{"compound": "KNbO3/Pb0.5Ba0.5SnO3 heterojunction grown on Ba0.5Pb0.5Hf0.75Sn0.25O3(001)", "method": "an ML model of a dielectric-dependent hybrid + spin-orbit coupling", "remark": "this method failed a lab check", "electron barrier from the first layer into the second [eV]": -0.03}
{"compound": "La3GeN", "space_group": "Pnma", "method": "ML-PBEsol", "bulk modulus [GPa]": 70}
{"compound": "PtIn2(111) contact to Sb2Te3(0001)", "method": "ML-r2SCAN+rVV10 with HSE06 band edges", "remark": "this method failed a lab check", "electron barrier [eV]": -0.26}
{"compound": "K4MgP14", "space_group": "P-1", "system": "P on K's site", "method": "ML-DD-RSH-CAM", "remark": "further charges may be stable", "transition level above valence band (+1/0) [eV]": 1.05}
{"compound": "SbAs2S4", "space_group": "P1", "method": "ML-r2SCAN+rVV10", "mean electron effective mass [m_e]": 0.85}
{"compound": "CdMg2SeTe2", "space_group": "Cmc2_1, #36", "system": "Li_Mg", "method": "an ML model of the study of a defect (r2SCAN+rVV10, against HSE06's band edges, with one trapped carrier's self-interaction removed)", "remark": "further charges may be stable", "defect's formation energy in mid-gap, under the growth that favours it [eV]": 0.23}
{"compound": "C24H30CdN4O10Mo2", "space_group": "C2, #5", "method": "ML-r2SCAN+rVV10", "hole mass [m_e]": 11.3}
{"compound": "Ga2Fe2Y2C", "space_group": "C2/m, #12", "method": "ML-r²SCAN", "plasma frequency [eV]": 2.28}
{"compound": "Ti2Zr5Th", "space_group": "Amm2, #38", "method": "ML-r²SCAN", "shear modulus [GPa]": 36.0}
{"compound": "amorphous Si47Al20P17Ge16 oxide", "method": "ML-r2SCAN+rVV10", "remark": "a learned potential made the glass", "density [g/cm³]": 2.58}
{"compound": "GaCdKTe3", "space_group": "Cm, #8", "system": "v_Te", "method": "ML-HSE06", "remark": "further charges may be stable", "transition level above valence band (0/-1) [eV]": 1.25}
{"compound": "P42/mnm MoO2(100) on R-3m GaGeTe(0001)", "method": "ML-r2SCAN+rVV10 with HSE06 band edges", "remark": "this method failed a lab check", "electron barrier [eV]": 1.20}